Rough figures, taken from calculations and perturbed at random

## BeO, Ta on interstitial sites with charge +5, wurtzite
approximate r2SCAN results
remark: r2SCAN's barrier changed by +0.32 eV from the smaller supercell to the larger, so it may not be converged in the cell's size; In r2SCAN another form that isn't compact lies up to 0.2 eV below the one that the barrier counts from
energy barrier for diffusion (excluding formation) (within the (0 0 1) plane): 1.99 eV

## Si2N2O, interstitial S atoms, q = -2, orthorhombic
approximate r2SCAN results
long-range migration barrier (along [0 0 1]): 0.91 eV

## silicon, 0 state of Ge_Si bound to a nearest-neighbour Si vacancy
approximate HSE06 results
migration enthalpy (in all three dimensions): 0.57 eV

## HfO2 [P21/c], Be interstitial, q = +2, monoclinic
approximate HSE06 results
energy barrier for diffusion (excluding formation) (along [0 0 1]): 0.06 eV

## TiN [Fm-3m], Zr on Ti moving with a neighbouring V_Ti, rock-salt
approximate r2SCAN results
kinetic barrier to long-range diffusion (in all three dimensions): 4.6 eV

## Sc2O3 [Ia-3], Ga interstitial carrying total charge +3, bixbyite
approximate r2SCAN results
kinetic barrier to long-range diffusion (in all three dimensions): 1.55 eV

## Al2O3, C_O with a neighbouring V_O carrying total charge -2, corundum
approximate r2SCAN results
remark: At the highest saddle the closed shell isn't the lowest electronic state
migration enthalpy (in all three dimensions): 4.93 eV

## Ge [Fd-3m], Zn migration by the interstitial mechanism, diamond-cubic, charge 0
approximate r2SCAN results
remark: At the lowest form or the saddle a carrier is only weakly bound, and spreads over much of the supercell
migration energy (in all three dimensions): 0.7 eV

## ZnTe [F-43m], vacancy-mediated Cl diffusion, zinc-blende, on Te's site, paired with a vacancy of Te, charge +3
approximate r2SCAN results
remark: The guest and the vacancy have formal charges of one sign, so they may repel, and be kept together only by the definition; The lowest form's or the saddle's largest moves, in the smaller cell and then in HSE06, add up to over 0.8 Å, so HSE06's value is less sure
migration energy (in all three dimensions): 1.14 eV

## GeO2 [P42/mnm], Na on interstitial sites carrying total charge +1, rutile
approximate HSE06 results
activation energy for migration (along [0 0 1]): 0.03 eV

## SiO2 [P3221], vanadium migration by the interstitial mechanism, α-quartz, charge +2, unpaired electrons: 3
approximate r2SCAN meta-GGA results
migration barrier Em in the [0 0 1] direction: 0.44 eV

## WSe2 [P63/mmc], interstitial Li atom in charge state +1, bulk 2H
approximate HSE06 results
migration barrier (within the (0 0 1) plane): 0.79 eV

## TiSi2 [Fddd], interstitial H, C54
approximate r2SCAN results
kinetic barrier to long-range diffusion (along [1 1 0]): 0.12 eV

## MoS2 [P63/mmc], 0 state of O interstitial, bulk 2H
approximate r2SCAN results
migration barrier (within the (0 0 1) plane): 1.78 eV

## AlN, Hf_i [+4], wurtzite
approximate r2SCAN results
remark: In r2SCAN a form with the displaced host atom further from the guest, or the host further rearranged, lies up to 0.6 eV below the lowest compact form
migration barrier (within the (0 0 1) plane): 1.71 eV

## ZrSiO4 [I41/amd], -3 state of N in interstitial configuration, zircon-type
approximate r2SCAN results
hopping barrier for long-range diffusion (in all three dimensions): 1.46 eV

## Y2O3 [Ia-3], interstitial Sn diffusion, bixbyite, charge +4
approximate r2SCAN results
activation energy for migration (in all three dimensions): 1.23 eV

## MgO, H(i)^+1, rock-salt
approximate HSE06 results
hopping barrier for long-range diffusion (in all three dimensions): 0.43 eV

## HfZrO4, +2 state of Cu on interstitial sites, ordered ferroelectric, unpaired electrons: 1
approximate HSE06 results
hopping barrier for long-range diffusion (along [1 0 0]): 1.91 eV

## crystalline InGaZnO4, with Ga and Zn ordered in rows, Br_int^-1
approximate r2SCAN results
remark: r2SCAN's barrier changed by -0.40 eV from the smaller supercell to the larger, so it may not be converged in the cell's size; In r2SCAN another form that isn't compact lies up to 0.2 eV below the one that the barrier counts from
migration energy (along [0 1 0]): 1.09 eV

## GaN [P63mc], migration of interstitial silver, wurtzite, charge +1
approximate r2SCAN results
kinetic barrier to long-range diffusion (within the (0 0 1) plane): 0.25 eV

## rhombohedral LiTaO3, interstitial As, q = +3
approximate r2SCAN results
rate-limiting migration barrier (in all three dimensions): 2.79 eV

## ZrN [Fm-3m], Re migration by the vacancy mechanism, rock-salt, on Zr's site, paired with a vacancy of Zr
approximate r2SCAN results
remark: The lowest form has the vacancy as far from the guest as the definition allows, so they may repel, and be kept together only by the definition
rate-limiting migration barrier (in all three dimensions): 3.58 eV

## ZnSe, Mo_int [+3], zinc-blende, unpaired electrons: 3
approximate r2SCAN results
hopping barrier for long-range diffusion (in all three dimensions): 1.22 eV

## TiO2, interstitial B carrying total charge +3, anatase
approximate r2SCAN results
diffusion barrier (in all three dimensions): 1.01 eV

## rock-salt TiC, W(Ti) diffusing via V(Ti)
approximate r2SCAN results
remark: The C atoms round a vacancy of Ti can bond to each other in many ways, of which a search meets only some
diffusion barrier (in all three dimensions): 6.8 eV

## In2O3 [Ia-3], vacancy-mediated calcium diffusion, bixbyite, on In's site, paired with a vacancy of In, charge -4
approximate r2SCAN results
remark: The guest and the vacancy have formal charges of one sign, so they may repel, and be kept together only by the definition
diffusion barrier (in all three dimensions): 1.98 eV

## cubic BN, Mo interstitial with charge +2
approximate HSE06 results
kinetic barrier to long-range diffusion (in all three dimensions): 1.63 eV

## ZnS, interstitial Ti atom with charge +2, zinc-blende, unpaired electrons: 2
approximate r2SCAN results
migration enthalpy (in all three dimensions): 0.86 eV

## Y3Al5O12 [Ia-3d], Fe(i) carrying total charge +3, garnet, unpaired electrons: 5
approximate HSE06 results
migration barrier (in all three dimensions): 1.29 eV

## ZrO2, Ti_Zr + V_Zr complex in the -4 charge state, monoclinic
approximate r2SCAN results
hopping barrier for long-range diffusion (along [0 0 1]): 2.24 eV